Machine-learning estimates, not calculations

- zinc-blende CdTe (space group F-43m), Ag substituting for Cd paired with Sr substituting for Cd: ML-HSE06 binding energy (Fermi level at the valence band's top) 0.07 eV